| Compound | Symmetry | Theory | CBM effective mass [m0] |
|---|---|---|---|
| monoclinic Cl16Ti7 | P2_1/c, monoclinic | ML-r2SCAN+U+rVV10 | 24.3 |
| V4O5F7 | P1 | ML-r2SCAN+U | 4.9 |
| monoclinic GeSb2Se5 | P2_1/c, monoclinic | ML-r2SCAN+rVV10 | 0.59 |
| trigonal Ba4BeH2O5Se2Sr | P3_121, trigonal | ML-DFT-r2SCAN | 0.61 |
| rhombohedral Cr7O12Ti | R-3c, rhombohedral | ML-r2SCAN+U | 5.9 |
| triclinic Ni7O48V16 | P-1, triclinic | ML-r2SCAN+U | 11.3 |
| orthorhombic Ga3ISb3 | Pnma, orthorhombic | ML-r2SCAN+rVV10 | 0.248 |
| monoclinic AcK2Te4Y | P2/m, monoclinic | ML-r2SCAN+rVV10 | 0.54 |
| monoclinic B2BeNa2O5 | C2/c, monoclinic | ML-DFT-r2SCAN | 0.57 |
| orthorhombic Br7Cl16Cs8ISr8 | Pmm2, orthorhombic | ML-r2SCAN+rVV10 | 0.45 |
| cubic F24Ge3Sn4Ti | Fm-3m, cubic | ML-DFT-r2SCAN | 19.5 |
| InPSeO3 | P1 | ML-r2SCAN+rVV10 | 0.44 |
| C17H14O6S | Pmn21 | ML-r2SCAN+rVV10 | 7.0 |
| orthorhombic Ge5N8Sr2 | Pmn2_1, orthorhombic | ML-HSE06 with spin-orbit coupling where it matters, over all directions | 0.30 |
| orthorhombic AmCl17FrNi7 | P2_12_12, orthorhombic | ML-r2SCAN+rVV10 | 11.2 |
| Ho2Ac(OH)9 | P63/m | ML-DFT-r2SCAN | 0.50 |